## TiRh3 contact on 3C-SiC(100)
ML-r2SCAN with HSE06 band edges results
remark: this method failed a lab check
φBn: 0.67 eV

## Hf(0001)/RuO2(110) (rutile structure)
ML-r2SCAN+rVV10 results
remark: this method failed a lab check
work of separation: 5.80 J m-2

## P-4m2 InGaSb2(100) [zincblende (110)] on P-31m BaSb2O6(11-20)
ML-r2SCAN+rVV10 with HSE06 band edges results
VBO (film − the substrate): 3.84 eV

## monoclinic Co16P15N [Cm]
ML-DFT-r2SCAN results
ΔHf: -0.42 eV atom⁻¹

## Ni2Be3Sn [R-3m]
ML-DFT-PBEsol results
intrinsic resistivity at 300 K: 14.9 μΩ cm

## Cu3Au(111)/Si-terminated Ti3SiC2(0001) (312 MAX structure)
ML-r2SCAN+rVV10 results
remark: this method failed a lab check
work of separation: 3.04 J m-2

## tetragonal Zr5S4 [I4/m]
ML-DFT-PBEsol results
intrinsic resistivity at 300 K: 94 μΩ cm

## monoclinic ReNi2 [P2/c]
ML-DFT-r2SCAN results
bulk elastic modulus: 290 GPa

## tetragonal CaAu2La2 [I4/mmm]
ML-DFT-r2SCAN results
remark: without LO-TO splitting
ω_max(Γ): 137 cm-1

## monoclinic BaMn2Si2O7(110) surface [C2/c]
ML-r2SCAN+U results
E_surf: 0.84 J m-2

## triclinic Y4H27C16N5O4 [P-1]
ML-r2SCAN+rVV10 results
estimated band gap: 3.46 eV

## orthorhombic Zn3SnBi2(100) surface [Cmcm]
ML-DFT-r2SCAN results
work function Φ: 4.24 eV

## MgZn2P2 [P-3m1], Mg vacancy
ML-r2SCAN with HSE06 band edges results
remark: further charges may be stable
ε(0/-1) − Ev: 0.00 eV

## In0.9375Al0.0625As0.875Sb0.125/CdSeTe (12.5% Te) heterojunction grown on AlSb(001)
ML-HSE06 + spin-orbit coupling results
remark: this method failed a lab check
CBO (second layer − the first layer): 0.30 eV

## triclinic MgSb2Cl12 [P-1]
ML-r2SCAN+rVV10 results
shear modulus: 7.6 GPa

## Bi4CdSe7 [P-3m1]
ML-DFT-r2SCAN results
ε(0): 55.6